Estimates from a network trained on simulations for known or invented materials (not simulated directly):

## Os₇Lu₄Ge₆ (Im-3m)
ML-DFT-r2SCAN results
first (lowest) plasmon energy: 20.1 eV

## AuMnTi₂ (P4/mmm)
ML-DFT-r2SCAN results
ρλ figure of merit along the worst transport axis: 21.8 ×10⁻¹⁶ Ω m²

## AlIrCo (Pnma)
ML-DFT-r2SCAN results
absolute spin polarisation at the Fermi level: 29.8 %

## ZnMgBaSe₃ (Cmcm)
ML-DFT-r2SCAN results
m_h* (DOS): 1.20 m₀